Estimated by a model fitted to DFT

body-centered cubic W(100)/tetragonal MgF<sub>2</sub>(110) interface / ML-estimated r²SCAN+rVV10 (remark: this method failed a lab check: work of separation) / separation work 1.1 J/m²
body-centered cubic K(110)/orthorhombic ScAlO<sub>3</sub>(001) interface / ML-estimated r²SCAN+rVV10 (remark: this method failed a lab check: work of separation) / separation work 0.7 J/m²
tetragonal Zr<sub>3</sub>Si(100)/rhombohedral Zr<sub>3</sub>O(10-11) interface / ML-estimated r²SCAN+rVV10 / separation work 3.7 J/m²
cubic GaN(110)/zinc-blende BN(110) interface / ML-estimated r²SCAN+rVV10 / separation work 1 J/m²
Pm-3m Ni3Ge(110) on P63/mmc Cr2AlC(0001) / ML-estimated r²SCAN+rVV10 / separation work 5.2 J/m²
tetragonal PbTiO<sub>3</sub>(100)/cubic Cu<sub>3</sub>NbSe<sub>4</sub>(100) interface / ML-estimated r²SCAN+rVV10 / separation work 1 J/m²
cubic PtSn<sub>2</sub>(110)/face-centered cubic Au(111) interface / ML-estimated r²SCAN+rVV10 / separation work 1.7 J/m²
D8m W<sub>5</sub>Si<sub>3</sub>(101)/oP<sub>10</sub>-CrB<sub>4</sub>(001) interface / ML-estimated r²SCAN+rVV10 / separation work 4.8 J/m²